CaPtZn (Pnma), neutral Pt vacancy, Pt-rich by ML-DFT-r2SCAN → defect formation energy 2.36 eV
SrB12O19 (P63/mmc), neutral O vacancy, O-rich by ML-DFT-r2SCAN → defect formation energy 6.03 eV
Ni₆SnS₂ (I-4m2), neutral S vacancy, S-rich by ML-DFT-r2SCAN → defect formation energy 2.59 eV
Ni₂CuC₂ (P4/mbm), neutral C vacancy, C-rich by ML-DFT-r2SCAN → defect formation energy -0.27 eV
IrRh3Te2S3 (P212121), neutral Te vacancy, Te-rich by ML-r2SCAN+rVV10 → defect formation energy 3.14 eV
Mg₅Rh₂Pt (Pbam), neutral Rh vacancy, Rh-rich by ML-DFT-r2SCAN → defect formation energy 1.08 eV
Nb₃AlAs (Cmcm), neutral As vacancy, As-rich by ML-DFT-r2SCAN → defect formation energy 3.49 eV
strontium pyrovanadate (Sr₂V₂O₇) (Fdd2), neutral vanadium vacancy, V-rich by ML-DFT-r2SCAN → defect formation energy 11.73 eV
Ba₂XeO₆ (P-3m1), neutral O vacancy, O-rich by ML-DFT-HSE06 → defect formation energy 0.32 eV
Y₄AuCu₃ (P4/mmm), neutral Au vacancy, Au-rich by ML-DFT-r2SCAN → defect formation energy 2.07 eV
Hf2O(AsO4)2 (Cmce), neutral O vacancy, O-rich by ML-DFT-r2SCAN → defect formation energy 2.35 eV
Cu₂MoSe₄ (I-42m), neutral Cu vacancy, Cu-rich by ML-DFT-r2SCAN → defect formation energy 1.37 eV
Sn3TaO6 (C2/c), neutral Sn vacancy, Sn-rich by ML-r2SCAN+rVV10 → defect formation energy 2.01 eV
Sr5Li4MgS6O3 (C2/m), neutral Sr vacancy, Sr-rich by ML-DFT-r2SCAN → defect formation energy 7.05 eV
MnGaO₂ (P4₂/mnm), neutral Mn vacancy, Mn-rich by ML-DFT-r2SCAN → defect formation energy 1.86 eV
AgCu₂PS₄ (Pmn2₁), neutral P vacancy, P-rich by ML-DFT-r2SCAN → defect formation energy 3.26 eV